Estimates, from a fitted model

# ML-estimated conductivity effective mass of electrons [m₀]; ML-estimated high-frequency dielectric constant
Rh2ZnSe4, 0.273 11
BeSiAs2, 0.378 9
Cd1.45In1.1Sn0.36Ge0.09O4, 0.206 4.2
BeKSb, 0.453 7.2
dichlorine monoxide (Cl2O), 2.66 3.8
ZnAlGaO4, 0.337 3.3
Zn5Te4O, 0.130 7.4
I0.6Ru0.4S1.97 (Pa-3), 1.89 7.2
SbNBr8S, 1.59 4.9
P0.2As0.8I3, 1.05 6.9
CdSn0.9Si0.1As2, 0.0248 13
CdIn1.4Ga0.6S4 (I-4), 0.194 5.4
Cd1.15In1.7Sn0.144Pt0.006O4, 0.217 4.1
In1.4Sc0.6O3, 0.315 4.0
KAsS2 (P1), 0.90 4.6
Mg2Si0.95Ge0.05, 0.371 14